compound; symmetry; method; ideal solar cell efficiency for a 0.5 μm thick absorber with direct absorption only [%]
orthorhombic calcium zinc antimonide Ca₂ZnSb₂; Pnma, #62; ML-r²SCAN+rVV10 shifted to the HSE06 gap; 11.4
SrCaTe2; R-3m; ML-r²SCAN+rVV10 shifted to the HSE06 gap; 1.4
tetragonal Na₂SiHgTe₂Se₂; I4̄, #82; ML-r²SCAN+rVV10 shifted to the HSE06 gap; 15.3
rhombohedral MoPuNa₃Rb₃Br₁₃; R3, #146; ML-r²SCAN+U shifted to the HSE06 gap; 9.1
wurtzite LiCl; -; ML-r²SCAN+rVV10 shifted to the HSE06 gap; 0.0
triclinic sodium magnesium tantalum oxide NaMgTaO₄; P1, #1; ML-r²SCAN shifted to the HSE06 gap; 0.1
monoclinic plutonium hafnium titanium selenide PuHf₂Ti₃Se₁₈; Cm, #8; ML-r²SCAN+rVV10 shifted to the HSE06 gap; 24.3
monoclinic EuLiP₄O₁₂; P2₁/c, #14; ML-r²SCAN shifted to the HSE06 gap; 0.3
tetragonal EuCs₂P₄O₁₂; I4̄, #82; ML-r²SCAN shifted to the HSE06 gap; 0.7
monoclinic GaAuN₁₂; C2/c, #15; ML-r²SCAN shifted to the HSE06 gap; 4.2
tetragonal cadmium rhodium fluoride CdRhF₆; P4̄m2, #115; ML-r²SCAN shifted to the HSE06 gap; 7.4
CsKCa2Bi2Cl12; P1; ML-r²SCAN shifted to the HSE06 gap + SOC; 0.4
trigonal InTeAt; P3m1, #156; ML-r²SCAN+rVV10 shifted to the HSE06 gap; 25.3
K9U3Cl5O6F10; I41/a; ML-r²SCAN shifted to the HSE06 gap; 0.0
KV3O8; P21/m; ML-r²SCAN shifted to the HSE06 gap; 1.3
hexagonal indium aluminum titanium oxide InAl₂TiO₆; P6₃/m, #176; ML-r²SCAN+U shifted to the HSE06 gap; 9.4
monoclinic TaLaON₂; Pm, #6; ML-r²SCAN+rVV10 shifted to the HSE06 gap; 12.2
Cs3YbBr6; P42/m; ML-r²SCAN+rVV10 shifted to the HSE06 gap; 8.5
monoclinic VAl₂PaSr₂O₁₀; C2/c, #15; ML-r²SCAN shifted to the HSE06 gap; 0.2
triclinic Y₂Te₄SO₁₄; P1̄, #2; ML-r²SCAN shifted to the HSE06 gap; 0.0
tetragonal TiRb₂Br₂Cl₄; I4/mmm, #139; ML-r²SCAN+rVV10 shifted to the HSE06 gap; 3.0
monoclinic PCs₃O₃; P2₁/c, #14; ML-r²SCAN+rVV10 shifted to the HSE06 gap; 2.3
monoclinic Co₄GeO₈; C2/m, #12; ML-r²SCAN+U shifted to the HSE06 gap; 1.3
monoclinic sodium lithium silver fluoride Na₃LiAg₄F₈; C2/m, #12; ML-r²SCAN shifted to the HSE06 gap; 0.4
rhombohedral zinc aluminum chromium oxide Zn₂AlCr₃O₈; R3̄m, #166; ML-r²SCAN shifted to the HSE06 gap; 0.0
trigonal thallium europium chromium oxide TlEuCr₂O₈; P3̄m1, #164; ML-r²SCAN shifted to the HSE06 gap; 5.5
tetragonal Ag₂K₂SiTe₄; P4bm, #100; ML-r²SCAN+rVV10 shifted to the HSE06 gap; 15.1
orthorhombic cesium copper silver fluoride Cs₂CuAgF₈; Immm, #71; ML-r²SCAN shifted to the HSE06 gap; 0.6
monoclinic calcium iron vanadium oxide Ca₂FeV₂O₈; C2/c, #15; ML-r²SCAN+U shifted to the HSE06 gap; 9.0
orthorhombic rubidium sodium gallium arsenide Rb₂NaGaAs₂; Ibam, #72; ML-r²SCAN+rVV10 shifted to the HSE06 gap; 24.1
tetragonal ordered Mg₀.₅Cd₀.₅Te; P4̄m2, #115; ML-r²SCAN+rVV10 shifted to the HSE06 gap; 14.7
orthorhombic SnKFrSO; Immm, #71; ML-r²SCAN+rVV10 shifted to the HSE06 gap; 11.8